1. Sr9In4S15 (#160): ML-r2SCAN+rVV10 hole mass 2.92 m_e